{"formula": "NiPtF₆", "sg": "R3̄, No. 148", "xc": "ML-r²SCAN+U", "v_m [km s⁻¹]": 2.5}
{"formula": "Hf₃₈TaAl₁₂N₂₆", "sg": "Pm3̄m, No. 221", "xc": "ML-r2SCAN", "elastic modulus (E) [GPa]": 320}
{"formula": "NaInF₄", "sg": "P3₁21, No. 152", "xc": "ML-r2SCAN", "cohesive energy (E_coh) [eV atom⁻¹]": 4.0}
{"formula": "SrGe₂O₂N₂", "sg": "R3c, No. 161", "case": "300 K", "xc": "ML-r2SCAN", "phonon frequency below which 90% of the heat is carried [cm-1]": 294}